Estimated by a model fitted to DFT

surrogate HSE predicts that Li on Al's site next to interstitial N in wurtzite AlN [P63mc] (remark: shallow levels aren't counted) has an Ec − ε(2−/−) of 1.83 eV.
estimated HSE gives a pair made of zinc replacing silicon and tellurium replacing silicon in 4H-SiC (remark: shallow levels aren't counted) an Ec − ε(2−/−) of 0.09 eV.